Estimates, from a fitted model

Columns: ML-estimated volume per atom [Å³]; ML-estimated bulk modulus [GPa]; ML-estimated hardness [gigapascals]
Na₂CdHfF₈ [I-4, No. 82], 12.6 63 1.77
MnSb₂S₂O₄F₁₂, 15.8 14.3 1.42
Cl2Sb, 29 18.2 0.69
Eu₄Al₂FeS₆Cl₄, 24 44.7 2.28
LaSH₄C₇F, 12.4 20.6 2.67
AsAgHgO₄ [C2, No. 5], 14.3 71 2.32
Cs0.96Er2Tl0.04Ag3Te5, 31 34.3 1.36
KEuO₂, 16.8 81 4.09